Estimates, from a fitted model

# ML-estimated fundamental gap [eV]; ML-estimated energy of formation [eV/atom]; ML-estimated thermal conductivity [W/m·K]; ML-estimated average atomic volume [Å³]
In$_{0.97}$Fe$_{0.03}$S = 1.56, -0.68, 2.31, 23
Dy$_{4}$Ge$_{2}$S$_{3}$O$_{7}$ (I4$_{1}$/amd, no. 141) = 3.27, -2.84, 2.44, 15.1
SrBe$_{2}$Sb$_{1.8}$P$_{0.2}$ = 0.79, -0.49, 5.1, 23
MgCa$_{5}$Ho$_{2}$S$_{5}$Se$_{4}$ = 2.79, -2.23, 1.50, 24
BaHg$_{0.99}$Cu$_{0.01}$O$_{2}$ (Pmc2$_{1}$, no. 26) = 3.04, -1.80, 2.12, 22
CoBiTe = 0.05, -0.15, 2.81, 22
HLuO$_{2}$ = 5.73, -2.87, 4.24, 10.6
Sr0.8Ca0.2F2 (Fm-3m) = 10.61, -4.22, 3.66, 15.6
SbSnBSe4 = 1.37, -0.31, 0.89, 26
CsCd$_{4}$In$_{5}$O$_{12}$ = 2.51, -1.67, 4.07, 14.3
KPrGeO$_{4}$ = 5.18, -2.76, 2.23, 15.3
HoTlSe2 = 1.50, -1.51, 1.10, 28
OsTb6SrI12 = 0.52, -1.43, 0.56, 38
SrRu0.3Os0.7O3 = 0.36, -2.05, 2.25, 12.4
Nd$_{2}$HfSe$_{5}$ = 0.84, -1.91, 1.05, 24
CsNdTl$_{6}$GeTe$_{13}$ = 0.57, -0.43, 0.310, 35
Sr$_{2}$TmGaTe$_{5}$ = 1.14, -1.39, 0.72, 32
C$_{4}$O$_{4}$B$_{2}$S$_{4}$Cl$_{3}$ = 3.81, -0.75, 2.45, 19.1
BaNa$_{8}$Hg$_{2}$S$_{6}$O$_{13}$ = 3.37, -1.67, 0.97, 15.6
YHg3Cl3O3 = 2.85, -1.51, 0.93, 19.6
Nb$_{0.26}$P$_{0.74}$S$_{2}$ = 1.91, -0.50, 2.57, 25
LaSmS$_{2}$N$_{4}$O$_{7}$ = 5.40, -1.82, 2.55, 13.6
Eu2Ga7Ag3Se14 = 1.97, -0.90, 0.75, 25
EuLuAuS3 = 1.84, -1.78, 1.25, 23